Estimated by a model fitted to DFT

ML-predicted HSE gives Li on In's site next to O on P's site in zinc-blende InP [F-43m] a binding energy (positive if they attract) (between neutral defects) of 2.19 eV. ML-HSE predicts that the nitrogen-fluorine pair (N_i–F_O) in romarchite (tin monoxide) has a binding energy (positive if they attract) (Fermi level at the valence band's top) of -0.07 eV. ML-estimated HSE predicts that Fe on Al's site next to interstitial Li in α-Al2O3 [R-3c] has a binding energy (positive if they attract) (between neutral defects) of 4.64 eV. surrogate HSE predicts that the gallium-iron pair (GaAl–FeAl) in wurtzite aluminum nitride has a binding energy (positive if they attract) (Fe_Al(-1) + Ga_Al(0) → Fe_Al–Ga_Al(-1)) of -0.01 eV. ML-estimated HSE predicts that the titanium-arsenic pair (TiZr–AsZr) in monoclinic zirconia has a binding energy (positive if they attract) (As_Zr(-1) + Ti_Zr(-1) → As_Zr–Ti_Zr(-2)) of 0.03 eV. ML-HSE gives C on O's site next to interstitial Li in wurtzite ZnO [P63mc] a binding energy (positive if they attract) (Fermi level at the valence band's top) of -1.24 eV. ML-HSE gives the phosphorus-lutetium pair (PSi–LuSi) in α-quartz silica a binding energy (positive if they attract) (Lu_Si(-1) + P_Si(-1) → Lu_Si–P_Si(-2)) of 0.37 eV. estimated HSE gives the oxygen-sulfur pair (O_i–S_O) in monoclinic gallium oxide a binding energy (positive if they attract) (between neutral defects) of 0.58 eV. ML-predicted HSE predicts that the gallium-arsenic pair (GaHf–AsO) in monoclinic HZO [Pc] (ordered alloy structure) has a binding energy (positive if they attract) (As_O(-1) + Ga_Hf(-3) → As_O–Ga_Hf(-4)) of 0.28 eV. surrogate HSE gives the yttrium-beryllium pair (YZr–BeSi) in zircon (ZrSiO4) a binding energy (positive if they attract) (Be_Si(0) + Y_Zr(-1) → Be_Si–Y_Zr(-1)) of 0.37 eV. ML-predicted HSE gives Mo on La's site next to interstitial O in hexagonal La2O3 [P-3m1] a binding energy (positive if they attract) (Mo_La(+3) + O_i(-2) → Mo_La–O_i(+1)) of 1.6 eV. surrogate HSE gives Cd on In's site next to In on Zn's site in InGaZnO4 [P2/m] (an ordered alloy) a binding energy (positive if they attract) (Cd_In(0) + In_Zn(+1) → Cd_In–In_Zn(+1)) of 0.06 eV.